Neither calculated nor measured, every value below is a machine-learned model's estimate of what the named method would find. Some random noise has been added.

This section concerns W(110) on TaN-ended Ta₂N(10-11) with 1/3 ML of zirconium trapped beneath the film (remark: this method has passed no lab check, and failed one on pairs that react), whose relaxed separation work (lower of the values for leaving the impurity on the film or on the substrate) in ML-r²SCAN+rVV10 is 3.8 J m-2.
The relaxed film-substrate work of separation that ML-r²SCAN+rVV10 assigns to the Au(001)-on-HfGeO₄(001) interface carrying 5.1 sulfur atoms per square nanometre (remark: this method failed a lab check: a work of adhesion's change between two substrates) is 0.5 J m-2.
The ML-HSE06 value of the binding energy of the added interstitial for diamond cubic Si containing the Na_i defect attached to a vacancy decorated with two Bi on adjacent substitutional sites (remark: all defects neutral) is 1.6 eV.
We report the ML-r2SCAN dopant segregation energy (positive if the dopant prefers the semiconductor interior to every interface site) for hafnium at an interstitial site at the junction of Rh₂Ge and Ge(111) (remark: an idealized interface) as about -4.2 eV.
In the ML-r2SCAN description of YVO₄(100) covered first with 2.2 atoms of titanium per square nanometre and then with Ru(0001) (remark: not checked against measurements), the work of separation after relaxation is about 1.14 J m-2.
Q: What is the ML-r2SCAN relaxed adhesion energy (work per area to split the interface, minimized over which surface keeps the impurity) for an overlayer of In(101) on TiSi-ended Ti₅Si₃(10-11) with 9.0 atoms/nm² of chlorine at the buried interface (remark: not checked against measurements)? A: 0.0 J m-2.
Here the relaxed work of separation (impurity left on the energetically preferred surface) for NiAl(110) on Y-ended YB₂(0001) with 12.8 sulfur atoms per square nanometre where the two meet (remark: not checked against measurements) is given by ML-r2SCAN as 0.8 J m-2.
The value we adopt for the ML-HSE06 pair binding energy (positive = bound) for neutral pair from neutral constituents of C on O's site next to Sn on Al's site in theta-Al2O3 (C2/m) is 3.2 eV.
Checked the ML-r2SCAN interface segregation energy (referenced to the dopant inside the semiconductor, negative if the best interface site attracts it) for the silver interstitial in the interfacial region of Ni₂Ge/Si(110) (remark: an idealized interface) and got -1.80 eV.
Note on a substitutional phosphorus atom sitting between the Nb₂O₅ film and the Si(001) surface (remark: an idealized interface; a learned potential made the glass): interfacial dopant segregation energy with ML-r2SCAN is -0.8 eV.
The ML-r²SCAN+rVV10 value of the relaxed separation work (lower of the values for leaving the impurity on the film or on the substrate) for tetragonal zirconia-structured HfO₂(101) coated with Rh(001), with boron at a coverage of 0.60 ML at the boundary (remark: this method failed a lab check: a work of adhesion's change between two substrates) is 2.0 J m-2.
For the interfacial work of separation (both surfaces relaxed, impurity retained by the one that binds it more strongly) for the In(101)/Al-ended Ti₂AlN(0001) stack with magnesium at a dose of 1.0e15 cm^-2 between the layers (remark: this method has passed no lab check, and failed one on pairs that react), the ML-r²SCAN+rVV10 value is about 1.42 J m-2.
In the ML-r2SCAN description of the scandium interstitial at the interface of SiGe(110) with an overlayer of YGa₆ (remark: an idealized interface), the solute segregation energy (energy with the dopant at its preferred interface site less that with it in the semiconductor) is -1.9 eV.
Result for a vacancy–Cr defect pair (V_{In}–Cr_{In}) in CuAu-type InGaAs2 (compositionally ordered alloy), ML-HSE06 level, E_b (neutral pair from neutral constituents, energy released on pairing): 0.4 eV.
The short answer is that the ML-HSE06 pairing energy (energy released on pairing) for neutral defects for C on Si's site next to Na on Si's site in zinc-blende SiGe (F-43m, an ordered alloy) is 0.3 eV.
The entry for a film of TiAl(101) on AlF₃(01-12) with 11.8 atoms of manganese per square nanometre at the interface (remark: not checked against measurements) records the ML-r2SCAN relaxed separation work as 0.3 J m-2.
For selenium on a host lattice site where TiCu₂Al meets Si(111) (remark: an idealized interface), we find the ML-r2SCAN segregation energy to be -2.9 eV.
